## tetragonal ScZrN2 in P4/mmm
ML-r2SCAN results
vibrational free energy at 100 K: 66 meV/atom